# Estimates from a network trained on simulations for real and hypothetical materials (not calculations)

We ran ML-r²SCAN on the amorphous HfO$_2$/crystalline Cr$_3$Zr interface, with 4.5 O/nm² at the interface (remark: a learned potential made the glass; this method failed a lab check) and found that its effective work function is 3.76 eV.
We ran ML-HSE06 on a (112) slab of WBa$_2$O$_2$N$_2$ (Pnma, no. 62) (from the bulk band edges) and found that its ionization energy is 5.07 eV.